Estimates for ideal, clean interfaces

## Cu3TaS4(110) with a B6O(01-12) overlayer
surrogate r²SCAN+rVV10 results
work of separation: 1.05 J m-2

## Cr3C(001) with a HfC(100) overlayer
surrogate r²SCAN+rVV10 results
work of separation: 4.03 J m-2

## Ta2Se(001) with a Nb(100) overlayer
surrogate r²SCAN+rVV10 results
work of separation: 2.25 J m-2

## NiF2(110) with a Co2MnSi(110) overlayer
surrogate r²SCAN+rVV10 results
remark: this method failed a lab check: work of separation
work of separation: 0.8 J m-2

## BaWO4(001) with a Zr5Ge3(10-10) overlayer
surrogate r²SCAN+rVV10 results
remark: this method failed a lab check: work of separation
work of separation: 1.39 J m-2

## Y3TaO7(110) with a CdCl2(0001) overlayer
surrogate r²SCAN+rVV10 results
work of separation: 0.41 J m-2

## CuInS2(110) with a Co2MnAl(110) overlayer
surrogate r²SCAN+rVV10 results
remark: this method failed a lab check: work of separation
work of separation: 1.82 J m-2

## Pnma Ir2Si(100) on I41/amd YSi2(001)
surrogate r²SCAN+rVV10 results
work of separation: 5.2 J m-2

## TiAl3(112) with a NbAs(103) overlayer
surrogate r²SCAN+rVV10 results
work of separation: 2.49 J m-2

## Sr2NI(10-14) with a bcc W(110) overlayer
surrogate r²SCAN+rVV10 results
remark: this method failed a lab check: work of separation
work of separation: 1.15 J m-2

## K3As(10-10) with a CoPt(100) overlayer
surrogate r²SCAN+rVV10 results
remark: this method failed a lab check: work of separation
work of separation: 1.48 J m-2

## LaSF(001) with a CdTe(100) overlayer
surrogate r²SCAN+rVV10 results
work of separation: 0.34 J m-2

## CuRhO2(10-14) with a Pd2Ge(11-21) overlayer
surrogate r²SCAN+rVV10 results
remark: this method failed a lab check: work of separation
work of separation: 1.86 J m-2

## Ga(010) deposited on SiC(10−10) (4H structure)
surrogate r²SCAN+rVV10 results
remark: this method failed its lab check
work of separation: 2.88 J m-2

## CoGe2(201) with a SrRuO3(100) overlayer
surrogate r²SCAN+rVV10 results
work of separation: 1.9 J m-2

## I4/mmm In(101) on P-3m1 Pr2O3(0001)
surrogate r²SCAN+rVV10 results
remark: this method failed a lab check: work of separation
work of separation: 0.75 J m-2

## NaMgAs(101) with a Ba3P4(100) overlayer
surrogate r²SCAN+rVV10 results
work of separation: 0.52 J m-2

## Sr(001) on Mg-ended MgB2(0001) (aluminium diboride structure)
surrogate r²SCAN+rVV10 results
remark: this method has passed no lab check, and failed one on pairs that react
work of separation: 0.99 J m-2

## BaCu4S3(021) with a Mo2C(111) overlayer
surrogate r²SCAN+rVV10 results
remark: this method failed a lab check: work of separation
work of separation: 2.54 J m-2

## TbHg(100) with a hexagonal Co(0001) overlayer
surrogate r²SCAN+rVV10 results
work of separation: 3.46 J m-2

## PbSe(111) with a Ti5Si3(0001) overlayer
surrogate r²SCAN+rVV10 results
remark: this method failed a lab check: work of separation
work of separation: 2.32 J m-2

## Fm-3m ScSb(100) on Pnma CsPbBr3(010)
surrogate r²SCAN+rVV10 results
remark: this method failed a lab check: work of separation
work of separation: 0.66 J m-2

## F-43m ScPdSb(100) on I4/mcm SrS2(001)
surrogate r²SCAN+rVV10 results
work of separation: 2.52 J m-2

## ZnTe(110) with a CuAlS2(110) overlayer
surrogate r²SCAN+rVV10 results
work of separation: 0.26 J m-2

## I4/mmm HfH2(101) on Cmce LaOS(110)
surrogate r²SCAN+rVV10 results
remark: this method failed a lab check: work of separation
work of separation: 1.08 J m-2

## MgO(100) with an InAs(100) overlayer
surrogate r²SCAN+rVV10 results
work of separation: 0.62 J m-2

## KAuO2(010) with a CuAu(001) overlayer
surrogate r²SCAN+rVV10 results
remark: this method failed a lab check: work of separation
work of separation: 0.33 J m-2

## SiO2(101) [P4_12_12] with a TiAl(101) overlayer
surrogate r²SCAN+rVV10 results
remark: this method failed a lab check: work of separation
work of separation: 2.71 J m-2

## WS2(0001) with a MgCu2(111) overlayer
surrogate r²SCAN+rVV10 results
remark: this method failed a lab check: work of separation
work of separation: 0.84 J m-2

## TmMg(100) with a RuAl(110) overlayer
surrogate r²SCAN+rVV10 results
work of separation: 3.41 J m-2

## Ge2ON2(110) with a MgO2H2(0001) overlayer
surrogate r²SCAN+rVV10 results
work of separation: 0.89 J m-2

## OsSb2(010) with an Au(111) overlayer
surrogate r²SCAN+rVV10 results
remark: this method failed a lab check: work of separation
work of separation: 1.5 J m-2